# Predictions of a model fitted to DFT for materials that may not exist

Crystal & Space group & Case & Functional & Result \\
\hline
Cr & Im-3m & dilute Mn solute & ML-r²SCAN & heat of solution from its element 0.26 eV \\
CdZn₂Pm₁₂Te₉ & P4/nmm & - & ML-r2SCAN+rVV10 & shear modulus 33.0 GPa \\